- V$_{5}$CrFe$_{2}$ (I4/mmm): ML-r²SCAN plasma frequency 4.4 eV
- amorphous Ag28S57Se15: ML-r2SCAN+rVV10 (remark: a learned potential made the glass) E 28 GPa
- Zr$_{2}$IrGa$_{3}$ (C2/m): ML-r²SCAN predicted bandgap 0.0 eV
- Fe2Al3Si3 (P21/c): ML-r²SCAN predicted bandgap 0.0 eV
- non-crystalline Ge$_{47}$S$_{34}$Se$_{19}$: ML-r2SCAN+rVV10 (remark: a learned potential made the glass) volumetric mass density 4.0 g cm⁻³
- Y$_{3}$Ni$_{3}$Si$_{7}$ (Amm2): ML-r²SCAN formation energy per atom -0.7 eV per atom
- Sr(111) on YB6(111) (calcium hexaboride structure): ML-r2SCAN+rVV10 (remark: this method failed a lab check) interfacial work of separation 1.4 J/m2
- V3TcO6 (R3), at 300 K: ML-r2SCAN+U isotopically pure lattice thermal conductivity 16 W/m-K
- TaIr$_{2}$ (I4/mmm): ML-r2SCAN, from the Fermi surface mean plasma energy ħω_p 5.1 eV
- Ho$_{2}$CdH$_{2}$ (I4/mmm): ML-r²SCAN G-modulus 40 GPa
- BaGa(BO$_{3}$)F$_{2}$ (P6$_{3}$/m), N$_{O}$, in the growth that favours it most: ML-r2SCAN with HSE06 band edges (remark: further charges may be stable) E$_{form}$ (E$_{F}$ at midgap) 2.5 eV
- NiMoF$_{6}$ (R$\bar{3}$): ML-r2SCAN+U and HSE06 low-frequency dielectric constant 5.4
- amorphous Si44Zr41W15 oxide: ML-r²SCAN (remark: a learned potential made the glass) static dielectric constant 10
- Cu$_{2}$Ir$_{13}$ (P$\bar{1}$), (11$\bar{2}$) face: ML-r²SCAN r2SCAN-calculated adsorption energy E$_{ads}$ for CH$_{3}$ 0.3 eV
- YTi$_{5}$Nb$_{4}$GaMo$_{4}$ (P$\bar{1}$): ML-r²SCAN predicted bandgap 0.0 eV
- junction between MgSe$_{0.1875}$S$_{0.8125}$ and AlP$_{0.25}$As$_{0.75}$ on GaAs(001): ML-HSE06 + SOC (remark: this method failed a lab check) valence band offset ΔE$_{v}$ (positive if lower in AlAs$_{0.75}$P$_{0.25}$) -1.8 eV
- Cu$_{2}$Ga$_{2}$Te$_{3}$S (C2), In$_{Ga}$: ML-r2SCAN+rVV10 with HSE06 band edges (remark: further charges may be stable) (-1/0) thermodynamic transition level above the valence band edge 1.5 eV
- amorphous Sn33Se25Te42: ML-r2SCAN with HSE06's shift (remark: a learned potential made the glass; this method failed a lab check) predicted Tauc bandgap E$_{g}$ 0.5 eV
- I41md TaP(101) on Fm-3m HgF2(110): ML-r2SCAN+rVV10 (remark: this method failed a lab check) interfacial work of separation 3.5 J/m2
- ZrSc$_{8}$RhO$_{17}$ (R3): ML-r²SCAN formation energy per atom -3.3 eV per atom
- TiGeBr6 (P-1), (001) surface: ML-r²SCAN ionization potential (IP) 6.7 eV
- LaYTaSnS5 (Cmmm): ML-r²SCAN plasma frequency 2.7 eV
- Pd$_{2}$Si/4H-SiC(0001) interface: ML-r2SCAN with HSE06 band edges (remark: this method failed a lab check) electron Schottky barrier 1.6 eV
- bilayer MoGeSe3: ML-r2SCAN+rVV10 (remark: this method failed a lab check) work of adhesion 0.32 J/m2
- Al$_{15}$BN$_{16}$ (P3m1), V$_{B}$ migration, ion charge: 2, path: the easiest: ML-r2SCAN on a learned potential's paths E$_{m}$ 2.9 eV
- Tl$_{2}$CuCdCl$_{6}$ (I4/m): ML-r2SCAN+rVV10 electron band mass 5 m_0
- AgVSnSe$_{4}$ (Imma): ML-r²SCAN (remark: without LO-TO splitting) top zone-centre optical mode 261 cm^-1
- Sr0.5Ca0.5HfO3/KTaO3 on Ba0.5Sr0.5Sn0.25Ti0.75O3(001): an ML model of a dielectric-dependent hybrid + SOC (remark: this method failed a lab check) conduction band offset ΔE$_{c}$ (positive if lower in Sr$_{0.5}$Ca$_{0.5}$HfO$_{3}$) -2.5 eV
- ZnGa$_{2}$GeAs$_{4}$ (P$\bar{4}$2c): ML-r2SCAN and r2SCAN+rVV10 low-frequency dielectric constant 15
- amorphous Al33Zn28Sb28Sn11 oxide: ML-r2SCAN+rVV10 (remark: a learned potential made the glass) formation energy relative to the pure elements -2.1 eV per atom
- AlV(BO$_{3}$)$_{2}$ (R$\bar{3}$): ML-r2SCAN+U formation energy per atom -2.9 eV per atom
- BaZnO$_{2}$ (barium zinc oxide) (Cmcm), F$_{O}$: ML-HSE (remark: further charges may be stable) (0/+1) thermodynamic transition level above the valence band edge 3.7 eV